Learned estimates of DFT results for real and hypothetical materials (not calculations):

When the (130) surface of YPdCu [Cmcm] is calculated with ML-DFT (r2SCAN), the CO adsorption energy (r2SCAN) is -1.35 eV. We ran ML-RPBE on the (31-1) surface of Ba2Sb [C2/c] and found that its adsorption energy of CH3 calculated with the RPBE functional is 0.41 eV.